Estimates from a network trained on simulations.

ML-r2SCAN+rVV10 predicts that a tetragonal Ba2ZnN2(110)/tetragonal TaP(103) stack (remark: this method failed a lab check) has a work of separation W_sep of 1.6 J/m^2. ML-HSE06 with spin–orbit coupling gives AlAs/Si0.375Ge0.625 on GaAs(001) (remark: this method failed a lab check) a conduction-band offset (Si0.375Ge0.625 minus AlAs) of -0.1 eV. ML-r2SCAN meta-GGA gives orthorhombic MnNiSc6 (space group Pnma) an incompressibility of 62 GPa. ML-r2SCAN+rVV10 predicts that a B20 PdGa(110)/4H SiC(10-10) stack (remark: this method failed a lab check) has a work of separation W_sep of 2.9 J/m^2.